Surrogate-model predictions

Within ML-predicted r2SCAN+rVV10, Sb(0001) on a CaZrO3(001) substrate (remark: this method failed a lab check: a work of adhesion's change between two substrates) is found to have an ideal work of separation of 0.36 J/m².